Neural-network predictions for known or invented materials (not first-principles results):

Task: estimate the ML-RPBE result for a MoFeO4Cl(4 0 -3) slab [C2/m, #12].
Answer: RPBE-calculated oxygen adsorption energy ΔE_O* 3.38 eV